Neural-network predictions for materials that may not exist (not simulated directly):

[ML-RPBE] FeTi4Te8(131) surface in No. 12: RPBE-calculated carbon adsorption energy ΔE_C* = 3.59 eV
[ML-RPBE] Nb3Cu2Al2 in P4/nmm, (001) surface: RPBE-calculated hydrogen adsorption energy ΔE_H* = -0.26 eV
[ML-RPBE] SrNd4Al3Mo2O15(001) surface in No. 139: RPBE-calculated chlorine adsorption energy ΔE_Cl* = -2.19 eV
[an ML model of the study of adsorption in HSE06 (starting from r²SCAN's structures)] Pd6AgAs in C2/m, (131) surface: HSE06 adsorption energy of CO = -1.91 eV
[ML-RPBE] Sn2Co2Al(01-15) surface in No. 166: COOH adsorption energy (RPBE) = -0.80 eV
[ML-RPBE] Ni3Ge2S2(02-21) surface in No. 166: CO adsorption energy (RPBE) = -0.84 eV
[ML-RPBE] Ti3Nb2MoSi4 in Amm2, (013) surface: RPBE-calculated oxygen adsorption energy ΔE_O* = -2.29 eV
[an ML model of the study of adsorption in HSE06+D4 (starting from r²SCAN's structures)] Sr11CdV24O72(111) surface in No. 6: energy of adsorption of OH from the D4-corrected HSE06 hybrid functional = 1.72 eV
[ML-RPBE] BaSn(BO3)2 in R-3, (10-14) surface: OH adsorption energy (RPBE) = 1.48 eV
[ML-RPBE] Li2PbCeSe4 in P2/m, (210) surface: OH adsorption energy (RPBE) = 0.46 eV
[ML-RPBE] CoAl5(010) surface in No. 65: RPBE-calculated hydrogen adsorption energy ΔE_H* = 0.00 eV
[ML-r²SCAN] dimagnesium germanide (Mg2Ge) in No. 129, (110) facet: ΔE_ads(OOH) at the r²SCAN level = 2.02 eV
[ML-RPBE] calcium tetraboride (CaB4) in No. 62, (013) facet: RPBE-calculated nitrogen adsorption energy ΔE_N* = -1.30 eV
[ML-RPBE] RhOs(011) surface in No. 51: RPBE-calculated oxygen adsorption energy ΔE_O* = -0.01 eV
[ML-r²SCAN] tristrontium aluminate (Sr3Al2O6) in No. 139, (001) facet: DFT-r2SCAN adsorption energy of atomic oxygen = 2.83 eV
[an ML model of the study of adsorption in HSE06 (starting from r²SCAN's structures)] HfCuSi(210) surface in No. 62: HSE06 adsorption energy of OH = -1.48 eV